All results below come from a machine-learned surrogate that estimates what the named method would give; none is a calculation or measurement. Some random noise has been added.

Checked the ML-HSE06 binding energy (positive if they attract) (between neutral defects) for an arsenic-on-oxygen substitution adjacent to an interstitial vanadium atom in anatase titania and got 2.9 eV.
Evaluating the binding energy (positive if they attract) (between neutral defects) for the Sn_Si–Mn_i pair in 3C-silicon carbide (#216) with ML-HSE06 gives 0.2 eV.
When a complex of a Se-for-O substitution and Ti at an interstitial site in bromellite (BeO) is treated with ML-HSE06, the binding energy (positive if they attract) (between neutral defects) is -0.3 eV.
For a sulfur substitutional on oxygen paired with carbon at an interstitial site in rutile germanium oxide, the binding energy (neutral defects, energy cost of separating the pair) at the ML-HSE06 level of theory is 0.6 eV.
The work of separation after relaxation obtained with ML-r2SCAN+rVV10 for the interface between Sn(100) and α-cristobalite-type SiO<sub>2</sub>(111) containing 13.3 atoms/nm² of oxygen (remark: this method failed a lab check: a work of adhesion's change between two substrates) is 0.3 J m-2.
If ML-r²SCAN is used for the Nb(110)/HfSi<sub>2</sub>(111) stack with oxygen at 13.2 atoms per nm² between the layers (remark: not checked against measurements), the resulting interfacial work of separation is 0.6 J m-2.
Q: What is the ML-r²SCAN best-site segregation energy for tellurium on the Si sublattice at the interface of Si(110) with an overlayer of Sr (fcc) (remark: an idealized interface)? A: -4.6 eV.
Estimated relaxed work of separation (impurity left on the energetically preferred surface) for the Os(0001)-on-ZrO2-terminated BaZrO<sub>3</sub>(001) interface carrying nitrogen at 3/4 monolayer coverage (remark: this method failed a lab check: a work of adhesion's change between two substrates) (ML-r2SCAN+rVV10): 0.6 J m-2.
For Na(110) in contact with rock salt-type TaN(001) across an interface containing 0.56 ML of boron (remark: this method has passed no lab check, and failed one on pairs that react), the impurity-modified work of separation at the ML-r2SCAN+rVV10 level of theory is 1.4 J m-2.
For the incremental binding energy (separate cluster and interstitial minus the combined complex, all neutral) for the vacancy-centred TeV cluster in α-germanium after capturing the gold interstitial, the ML-HSE06 value is 3.9 eV.
Checked the ML-HSE06 sequential binding energy (energy with which the preformed neutral cluster holds one further neutral interstitial) for the chromium interstitial added to the vacancy-dopant cluster Sn4V in diamond cubic silicon and got 1.77 eV.
